Surrogate-model predictions

When the C_O-Be_i pair in polar orthorhombic HfO2 is calculated with ML-estimated HSE06, the pair binding energy at total charge +8 is -1.9 eV. When the B_Ga-Ta_Ga complex in zinc-blende GaAs is calculated with ML-predicted HSE06 (remark: shallow levels aren't counted), the thermodynamic +2/+1 level above the valence band is 0.57 eV. We ran ML-predicted HSE06 on substitutional Ti on the Al sublattice beside B substituting for Al in α-Al2O3 and found that its charge-neutral pair binding energy is 0.32 eV. When Hf on interstitial sites carrying total charge +2 in ZrO2 (P42/nmc) (tetragonal) is calculated with ML-predicted HSE06, the energy barrier for diffusion (excluding formation) is 2.17 eV. When S substituting for N in the first coordination shell of the F-on-N substitution in hexagonal GaN is calculated with ML-predicted HSE06, the reaction energy gain for F_N(0) + S_N(+1) → F_N–S_N(+1) is 0.69 eV. When the nearest-neighbour configuration of a single In vacancy and one O atom in place of a host P atom in cubic InP (F-43m) is calculated with ML-HSE06, the binding energy (Fermi level at the conduction band's bottom) is 1.75 eV. We ran estimated r2SCAN on the La_Y–V_Y complex carrying total charge -3 in YOF (R-3m) (rhombohedral) and found that its energy barrier for diffusion (excluding formation) is 3.16 eV. When La substituting for Cd as a nearest neighbour of the Na-on-Cd substitution in zinc-blende CdTe is calculated with ML-estimated HSE06, the binding energy at E_F = mid-gap is 0.29 eV. We ran ML-predicted r2SCAN on the interstitial Ru atom, q = +1 in TiO2 (rutile) and found that its kinetic barrier to long-range diffusion is 1.23 eV. We ran ML-estimated HSE06 on the Si_O-Ta_La pair in rhombohedral LaAlO3 and found that its binding energy (positive if they attract) (Fermi level at mid-gap) is 1.34 eV. When a complex of one O atom in place of a host In atom and an empty O lattice site at nearest-neighbour separation in bixbyite In2O3 (Ia-3) is calculated with ML-predicted HSE06, the association energy for O_In(0) + v_O(+2) → O_In–v_O(+2) is 1.44 eV. We ran ML-estimated HSE06 on the nearest-neighbour configuration of the Cl interstitial and the B-on-C substitution in diamond and found that its binding energy (positive if they attract) (B_C(-1) + Cl_i(+1) + h⁺ → B_C–Cl_i(+1)) is 2.04 eV.